# Estimates from a network trained on simulations for possibly hypothetical materials

When the (112) facet of tetragonal Rb$_{2}$FeIF$_{6}$ (space group I4/mmm, No. 139) (from the bulk band edges) is calculated with ML-HSE06, the ionization energy is 6.93 eV.

We ran an ML model of the study of adsorption in HSE06 (starting from r²SCAN's structures) on the (111) surface of Zn15Si2Rh4 (space group C2/m) and found that its adsorption energy of CO by HSE06 is -1.25 eV.

When cubic magnesium tantalum oxide (Mg$_{2}$Ta$_{2}$O$_{7}$) (space group Fd-3m, No. 227) is calculated with ML-r²SCAN+rVV10, the predicted band gap is 2.83 eV.

We ran ML-r²SCAN+rVV10 on amorphous Sc$_{0.92}$Hf$_{0.08}$O$_{0.69}$N$_{0.57}$ (remark: a learned potential made the glass) and found that its density is 4.40 g/cm³.

We ran ML-r²SCAN+rVV10 on amorphous Se$_{45}$Ge$_{41}$Ti$_{14}$ (remark: a learned potential made the glass) and found that its density is 4.70 g/cm³.

We ran ML-HSE06 with spin–orbit coupling on InAs0.9375Sb0.0625/In0.1875Al0.8125Sb on GaSb(001) (remark: this method failed a lab check) and found that its electron barrier from the first layer into the second is 1.40 eV.

We ran ML-r²SCAN+rVV10 on orthorhombic Na$_{2}$Li$_{2}$UNi$_{2}$O$_{8}$ (space group Pnma, No. 62) and found that its formation energy is -2.11 eV/atom.

We ran ML-r²SCAN+rVV10 on amorphous Se$_{43}$Ge$_{25}$Te$_{22}$Sb$_{10}$ (remark: a learned potential made the glass) and found that its formation energy is -0.11 eV/atom.

When the (111) facet of cubic rhodium silicide (Rh$_{7}$Si) (space group Pm-3, No. 200) is calculated with ML-r²SCAN, the work function is 4.95 eV.

We ran ML-r²SCAN with HSE06 band edges on a native barium interstitial (Ba$_{\mathrm{i}}$) in tetragonal barium strontium niobium oxide (BaSrNb$_{4}$O$_{12}$) (space group P4/mmm, No. 123) (under the most favorable growth conditions for the defect) (remark: further charges may be stable) and found that its formation energy with Fermi level in mid gap is 1.49 eV.

We ran ML-r²SCAN on monoclinic Ba-Bi compound Ba$_{7}$Bi$_{3}$ (space group P2$_{1}$/m, No. 11) and found that its bulk modulus is 17.5 GPa.

When the (110) facet of orthorhombic Ba$_{4}$Pb$_{2}$Al$_{3}$Ta$_{3}$O$_{18}$ (space group Imm2, No. 44) is calculated with ML-r²SCAN, the ionization energy is 5.59 eV.

When MoMnO4 (space group I41/acd) is calculated with ML-r²SCAN (remark: without LO-TO splitting), the highest zone-center phonon frequency is 944 cm-1.

We ran ML-r²SCAN with HSE06 band edges on the oxygen vacancy (V$_{\mathrm{O}}$) in monoclinic Hf$_{2}$O$_{3}$Se (space group P2$_{1}$, No. 4) (under the most favorable growth conditions for the defect) (remark: further charges may be stable) and found that its formation energy with Fermi level in mid gap is 1.03 eV.

When Ba3NpSe7 (space group Imm2) is calculated with ML-r²SCAN+rVV10, the mean lattice thermal conductivity with one isotope of each element at 300 K by the Boltzmann equation in r2SCAN is 1.35 W/(m K).

When the (20-3) surface of TlSbSe2 (space group P21/m) is calculated with an ML model of the study of adsorption in HSE06+D4 (starting from r²SCAN+rVV10's structures), the adsorption energy of O by HSE06+D4 is 1.77 eV.